Task: estimate the ML-r2SCAN+rVV10 result for amorphous Zn28Si26In23Y23 oxide (remark: a learned potential made the glass).
Answer: ΔE_form -2.60 eV per atom

Q: What does ML-HSE06 give for the La_Li defect in LiSb2Te3Cl [P2_1/m, no. 11] (remark: further charges may be stable)?
A: The (+1/0) CTL above the VBM is 0.82 eV.

Q: What does ML-r2SCAN+rVV10 give for amorphous Si0.08Sb0.15Te0.32Se0.45 (remark: a learned potential made the glass)?
A: The Young's modulus of elasticity is 17.0 GPa.

Q: What does an ML model of a dielectric-dependent hybrid with spin–orbit coupling give for the KNbO3/CaTiO3 heterojunction, strained to CaTiO3 (001) (remark: this method failed a lab check)?
A: The ΔEc (second layer relative to the first layer) is 1.00 eV.

Task: estimate the ML-r2SCAN result for Os3RuSi4 (0001) [R3, no. 146] (from the bulk band edges).
Answer: E_vac − E_VBM 4.72 eV

Task: estimate the ML-r2SCAN result for SnZnHf4N2 (10-11) [P-6m2, no. 187].
Answer: WF 3.78 eV

Q: What does ML-r2SCAN give for crystalline V3AlC4 on amorphous HfO2 with 2 O/nm² between them (remark: a learned potential made the glass; this method failed a lab check)?
A: The effective work function (EWF) is 3.85 eV.

Q: What does ML-r2SCAN give for GdNi [Pm-3m]?
A: The bulk modulus B is 83 GPa.

Task: estimate the ML-r2SCAN result for a MoPb gate electrode on a-HfO2, interfacial oxygen 7 nm⁻² (remark: a learned potential made the glass; this method failed a lab check).
Answer: effective work function (EWF) 4.66 eV

Task: estimate the ML-r2SCAN+U and HSE06 result for MgV2Te2O10 [P-1].
Answer: static relative permittivity 22.3

Q: What does ML-r2SCAN+rVV10 with HSE06 band edges give for Fm-3m LaMg3(110) deposited on Cmc2_1 Rb2S3(110) (remark: this method failed a lab check)?
A: The n-type Schottky barrier height is 1.02 eV.

Task: estimate the ML model of the study of a defect (r2SCAN, against HSE06's band edges) result for Si on Ga's site in Zn2GaTaN4 [I-4] (remark: further charges may be stable).
Answer: ΔEf of the defect at midgap under optimal growth conditions for its formation -0.13 eV